Estimates, from a fitted model

Columns: ML-estimated bandgap [eV]; ML-estimated bulk modulus [GPa]; ML-estimated shear modulus [gigapascals]; ML-estimated zero-frequency dielectric constant
Rb₂SCl₆: 2.6 16.0 8 7.4
DyFe₃Sr₂O₈: 2.0 141 72 21.7
Ba₂VSb₃: 0.10 37.9 19 17.3
EuZn1.7Be0.3As2: 1.0 57 38 17.4
AsPdSe3: 1.4 23.5 13 13.5
Ce₃CS₅: 1.8 72 31 16.9
Ge0.5Sn0.5S: 1.4 39.6 21 24.9
K₃Ta₃(BiO₆)₂: 3.3 97 56 83
CsPb₀.₅₅Sn₀.₄₅I₃: 1.3 14.5 7.3 26.4
monoclinic Nb₀.₆₂Cs₀.₃₈Se₃ (P2₁/m): 1.3 18.6 10 10.1
Os₀.₉₅Ni₀.₀₅Sb₂: 0.28 131 80 30.2
SnAgGeS: 0.9 54 19 20.4
cubic In₀.₁₆Sc₁.₈₄O₃ (Ia3̄): 5.8 187 80 14.4
La₀.₄₆Bi₁.₅₄S₃: 0.9 48.9 24 61
Ce₃AsS₇: 2.2 57 27 14.5
La₄GaAsS₉: 2.3 58 28 16.5
Ba₁.₇₀₃₃Yb₀.₁₀₈₇H₂.₆₁₈Br: 2.4 27.0 17 10.6
Zn₀.₂₅Hg₀.₇₅In₄As₄Se: 0.37 57 25 16.1
Te0.05Se0.95: 1.7 15.5 10 13.0
Li₄SiS₄: 4.3 37.8 20 7.5
Ag3Bi0.8Sb0.2S4: 1.1 41.2 11 16.5
Cd3CuPS6: 2.4 55 20 10.2
Hf₀.₀₅Ge₀.₉₅O₂: 4.8 101 55 10.2
orthorhombic CsNd₀.₀₅Gd₀.₉₅ZnS₃ (Cmcm): 3.7 32.6 19 11.5
NaKZrSe₃: 1.9 25.7 15 19.3
orthorhombic CoSeBr (Pmmn): 1.5 24.1 16 8.9
monoclinic CuAs₂PdO₇ (C2/c): 2.6 43.3 24 6.6
SrRe2H2S9: 1.9 23.0 13 9.2
Na₄LaCePbO₇: 2.7 73 40 16.1
GeAl: 0.75 69 40 27.0
MoCsSe₂: 1.0 26.6 13 9.5
Tb₂Hf₂Hg₂P₄O₁₉: 4.2 117 48 11.3